However they are worded, all statements below give machine-learned estimates of the named method's results, not calculations or measurements. Some random noise has been added.

With exchange and correlation described by ML-predicted r²SCAN, the dopant segregation energy (positive if the dopant prefers the semiconductor interior to every interface site) for one C atom in an interstitial position at the Ge (110) face beneath a layer of Ir₂Si (remark: an idealized interface) is about -2.6 eV.
[ML-predicted r²SCAN] The best-site segregation energy for Pt₂Sn₃ (relaxed from COD 1522860) on Si (001) with the Ga_Si substitutional defect at the interface (remark: an idealized interface) is -1.1 eV.
At the ML-predicted HSE level, the binding energy (positive if they attract) (between neutral defects) for Ba on Ge's site next to interstitial Co in diamond-cubic Ge (Fd-3m) is 2.1 eV.
The value we adopt for the ML-predicted HSE binding energy of the complex for neutral defects (energy cost of separating the pair) of a hydrogen-for-oxygen substitution adjacent to the vanadium interstitial in hexagonal La2O3 is 2.0 eV.
Method: ML-predicted HSE; property: total cluster binding energy; structure: the PAs2V complex in diamond-cubic germanium (Fd-3m, No. 227) (remark: all defects neutral); value: 4.70 eV.
With exchange and correlation described by ML-predicted HSE, the binding energy Eb for neutral defects (energy cost of separating the pair) for the Au_W–Ag_i complex in 2H-tungsten disulphide (P6_3/mmc) is 1.2 eV.
We report the ML-predicted r²SCAN interface segregation energy for C occupying one Ge site sitting between the Ta film and the Ge (001) surface (remark: an idealized interface) as -1.5 eV.
For the minimum segregation energy (interface minus semiconductor interior, at the most favourable site) for the N_Si substitutional defect sitting between the Mo₂C film and the SiGe (001) surface (remark: an idealized interface), the ML-predicted r²SCAN value is -3.3 eV.
